Within ML-r²SCAN, the (110) face of NaLiFeF₄ (space group P4₂/mbc, No. 135) (from the bulk band edges) is found to have an ionisation energy of 4.46 eV.

The (111) face of Mg₃V₂O₈ (space group P2₁3, No. 198) (from the bulk band edges) was studied in ML-r²SCAN, where its ionisation energy equals 8.10 eV.

The (101) surface of Ca2CoO4 (space group Fddd) (from the bulk band edges) was studied in ML-HSE06, where its ionisation energy equals 5.40 eV.

Within ML-HSE06, the (100) face of K₁₄Na₂₁Sb₅O₃₀ (space group P2₁3, No. 198) (from the bulk band edges) is found to have an ionisation energy of 3.88 eV.

Within ML-r²SCAN, the (001) face of RbSnBi (space group C222₁, No. 20) (from the bulk band edges) is found to have an ionisation energy of 3.36 eV.

Within ML-HSE06, the (33-1) surface of BaRh4O7 (space group C2/c) (from the bulk band edges) is found to have an ionisation energy of 5.22 eV.

The (103) face of Y₄VFe₂Tc₂O₁₃ (space group I4/mmm, No. 139) (from the bulk band edges) was studied in ML-r2SCAN+U, where its ionisation energy equals 4.13 eV.

Within ML-r²SCAN, the (103) face of EuSbO₄ (space group I4₁/amd, No. 141) (from the bulk band edges) is found to have an ionisation energy of 7.15 eV.